Approximate values: calculated results with some random noise added.

For Si-site B at the junction of amorphous Ti0.50(Si,Ge)0.50 with Si0.5Ge0.5 (sample no. 3, layer 4, site no. 1, local environment: 1 Ge, 3 Si), approximate r²SCAN (VASP, relaxed) gives the E_seg (bulk → site) as about -0.19 eV.
The short answer is that the approximate HSE06+SOC VBO (In0.9375Ga0.0625As0.75P0.25 relative to In0.375Al0.625As0.9375P0.0625) for In0.9375Ga0.0625As0.75P0.25/In0.375Al0.625As0.9375P0.0625 on InP(110) is about 0.3 eV.
When the Ge-Al pair (Ge_Zr–Al_Zr) in baddeleyite (ZrO2) is treated with approximate HSE06, the acceptor ionization energy (0/-) is about 0.9 eV.
Turning to the C-C pair (C_O–C_O) in monoclinic HfO2 (remark: a level of C_O–C_O may be missing), the approximate r²SCAN (2+/+) CTL above the VBM amounts to about 2.80 eV.
The approximate HSE06 result for the E_m in the (0 0 1) plane of interstitial Mo diffusion in GaN (+3 charge state, unpaired electrons: 3) (remark: If the spin changes on the way, to 1 unpaired electrons, the barrier in r2SCAN could be as low as 1.70 eV; If the spin changes on the way, to 1 unpaired electrons, the barrier in HSE06 could be as low as 1.93 eV) is about 2.5 eV.
The value we adopt for the approximate r²SCAN+rVV10 with HSE06 band edges CBO (WSSe relative to MoSeS) of a WSSe/MoSeS heterobilayer is about 1.10 eV.
